Throughout this document, values are a machine-learned model's estimates of what the named functional would produce, not calculations or measurements. Some random noise has been added.

In the ML-DFT-HSE06 description of a vanadium interstitial next to a N interstitial in zincblende SiGe (F-43m, ordered alloy structure), the binding energy (positive if they attract) (between neutral defects) is about 2.4 eV.
Within ML-DFT-HSE06, the pair binding energy (positive = bound) for neutral defects for the Sb–Pt complex (SbSe–PtZn) in ZnSe comes to 2.9 eV.
The ML-DFT-HSE06 number for the trapping energy (energy released when the neutral cluster binds one more neutral interstitial) of diamond cubic silicon containing an extra aluminum atom between lattice sites attached to a complex of one vacancy and three Al on adjoining lattice sites is 2.1 eV.
For Se_Ge–Mg_Si in zinc-blende Si0.5Ge0.5 (#216, ordered arrangement of the alloy atoms), the ML-DFT-HSE06 binding energy of the complex (neutral defects, energy released on pairing) is about 2.7 eV.
With exchange and correlation described by ML-DFT-r2SCAN, the segregation energy (final minus initial energy as the dopant leaves the semiconductor interior for the best interface site) for an extra hafnium atom between lattice sites at the plane of contact between a-La0.9Ga0.1O1.5 and SiGe (001) (remark: an idealized interface; a learned potential made the glass) is -7.35 eV.
Within ML-DFT-r2SCAN, the segregation energy per dopant atom for one niobium atom in an interstitial position at the buried interface of Hf2Ga-covered SiGe (001) (remark: an idealized interface) comes to -2.9 eV.
